Output of a DFT surrogate for real and hypothetical materials (not calculations).

ML-DFT (r2SCAN) predicts that Zr3AlO (Pm-3m, #221) has a Young's modulus of elasticity of 87 GPa.